Values estimated by a neural network for materials that may not exist:

ML-r2SCAN predicts that YLuS3 (Immm) (remark: without LO-TO splitting) has an ω_max(Γ) of 327 cm⁻¹.
ML-r2SCAN+U predicts that olivine lithium cobalt arsenate (remark: without LO-TO splitting) has an ω_max(Γ) of 888 cm⁻¹.
ML-r2SCAN+rVV10 gives Cr1 In1 S3 (Cmc21) (remark: without LO-TO splitting) an ω_max(Γ) of 372 cm⁻¹.
ML-PBEsol+U predicts that F6 K5 Mg1 O5 Ta1 Zr1 (P4/nmm) (remark: without LO-TO splitting) has an ω_max(Γ) of 801 cm⁻¹.
ML-r2SCAN predicts that Gd3 Li1 O16 Si1 W3 (P-4) (remark: without LO-TO splitting) has an ω_max(Γ) of 967 cm⁻¹.
ML-r2SCAN gives Ca28 Ga11 (Imm2) (remark: without LO-TO splitting) an ω_max(Γ) of 224 cm⁻¹.
ML-HSE06 predicts that KNbO3 (R-3) (remark: without LO-TO splitting) has an ω_max(Γ) of 791 cm⁻¹.
ML-r2SCAN predicts that F6 La1 Rb3 (Pn-3m) (remark: without LO-TO splitting) has an ω_max(Γ) of 414 cm⁻¹.
ML-r2SCANh gives Ga1 Lu1 O3 (P63/mmc) (remark: without LO-TO splitting) an ω_max(Γ) of 734 cm⁻¹.
ML-r2SCAN gives Al8 Pd4 Yb1 (I4/mmm) (remark: without LO-TO splitting) an ω_max(Γ) of 370 cm⁻¹.
ML-r2SCAN gives As1 K2 Mo2 O8 P1 (Pnma) (remark: without LO-TO splitting) an ω_max(Γ) of 1115 cm⁻¹.
ML-r2SCAN gives Fe1 O8 Ta2 Zn2 (C2/c) (remark: without LO-TO splitting) an ω_max(Γ) of 830 cm⁻¹.
ML-r2SCAN+rVV10 predicts that In1 La1 S3 (Cmc21) (remark: without LO-TO splitting) has an ω_max(Γ) of 341 cm⁻¹.
ML-r2SCAN gives K2AcZn3BrF10 (Cmcm) (remark: without LO-TO splitting) an ω_max(Γ) of 512 cm⁻¹.
ML-HSE06 gives LaHfSbO6 (P312) (remark: without LO-TO splitting) an ω_max(Γ) of 685 cm⁻¹.
ML-r2SCAN+rVV10 predicts that Cs1 Cu1 Mg1 S2 (Cmme) (remark: without LO-TO splitting) has an ω_max(Γ) of 413 cm⁻¹.